At the ML-HSE06 with spin–orbit coupling level, the In0.125Al0.6875Ga0.1875P/ZnSe0.75S0.25 interface, coherently strained to (001)-oriented Zn0.4375Cd0.5625S (remark: this method failed a lab check) shows an electron barrier from the first layer into the second of 0.1 eV.

According to ML-r2SCAN, Mg6AlPt5 in P2/m has a shear modulus of 50 GPa.

At the ML-HSE06, on the structure from r²SCANh level, GdDy3S6 in P4332 shows an electronic permittivity in HSE06 of 5.3.

According to ML-r²SCAN+rVV10 with HSE06 band edges, the Pt3Sn (111)–Sr-terminated SrZrO3 (101) (orthorhombic perovskite structure) interface has an electron barrier of 2.3 eV.